Approximate values: calculated results with some random noise added.

In approximate r²SCAN (VASP, relaxed, spin orbit: False), the segregation energy from the bulk associated with the In-for-Si substitution at plane 2, site 2 (4-fold coordinated by Si) in a-Ti<sub>0.50</sub>Si<sub>0.50</sub>-on-Si contact sample 25 is -1.0 eV.
Applied to the B-for-Si substitution at plane 3, site 4 (4-fold coordinated by Si) in a-Ti<sub>0.50</sub>Si<sub>0.50</sub>-on-Si contact sample 14, approximate HSE06 (VASP, unrelaxed, k points: 2) gives the segregation energy from the bulk as -0.95 eV.
Going by approximate HSE06 with spin–orbit coupling, the segregation energy from the bulk for substitutional Ga on Si site 1 (2 Ge and 2 Si neighbors) in layer 3 of the a-Ti<sub>0.50</sub>(Si,Ge)0.50/Si<sub>0.5</sub>Ge<sub>0.5</sub> interface (sample 3) should be about -0.49 eV.
For the P-for-Si substitution at plane 5, site 1 (4-fold coordinated by Si) in a-Hf<sub>0.50</sub>Si<sub>0.50</sub>-on-Si contact sample 2, approximate r²SCAN (VASP, relaxed) gives the segregation energy from the bulk as about -0.53 eV.
At the approximate HSE06 with spin–orbit coupling level, the segregation energy from the bulk for a substitutional aluminum dopant at the a-Ti<sub>0.50</sub>(Si,Ge)0.50-on-Si<sub>0.5</sub>Ge<sub>0.5</sub> contact (wide sample 3, atomic layer 3, Si site 1, neighbouring atoms: 1 Ge and 3 Si) is -0.62 eV.
This section concerns a substitutional selenium dopant at the a-Ti<sub>0.50</sub>(Si,Ge)0.50-on-Si<sub>0.5</sub>Ge<sub>0.5</sub> contact (wide sample 1, atomic layer 3, Si site 1, neighbouring atoms: 2 Ge and 2 Si), whose segregation energy from the bulk in approximate r²SCAN (VASP, relaxed) is -0.7 eV.
Evaluating the segregation energy from the bulk for C for Ge in the film (site 3, with 4 Ti and 3 Si as neighbours) at a contact of amorphous Ti0.50(Si,Ge)0.50 on Si0.5Ge0.5, wide sample 3 with approximate HSE06 with spin–orbit coupling gives about -0.8 eV.
The approximate r²SCAN (VASP, unrelaxed) prediction for the segregation energy from the bulk of the Al-for-Si substitution at plane 2, site 3 (4-fold coordinated by Si) in a-Ti<sub>0.33</sub>Si<sub>0.67</sub>-on-Si contact sample 1 is about -0.86 eV.
At the approximate HSE06 with spin–orbit coupling level, the segregation energy from the bulk for the As-for-Si substitution at plane 5, site 1 (4-fold coordinated by Si) in a-Ti<sub>0.50</sub>Si<sub>0.50</sub>-on-Si contact sample 17 is about -0.37 eV.
Approximate r²SCAN (VASP, unrelaxed) puts the segregation energy from the bulk for the Sb-for-Si substitution at plane 3, site 3 (4-fold coordinated by Si) in a-Ni<sub>0.50</sub>Si<sub>0.50</sub>-on-Si contact sample 4 at about -0.82 eV.
For reference, the approximate HSE06 with spin–orbit coupling segregation energy from the bulk for substitutional In on Si site 4 (1 Ti and 4 Si neighbors) in layer 2 of the a-Ti<sub>0.50</sub>Si<sub>0.50</sub>/Si interface (sample 4) is about -1.35 eV.
Property: segregation energy from the bulk; system: the B-for-Si substitution at plane 3, site 1 (4-fold coordinated by Si) in a-Ni<sub>0.50</sub>Si<sub>0.50</sub>-on-Si contact sample 1; approximate r²SCAN (Ansatz, unrelaxed) value: about -0.19 eV.
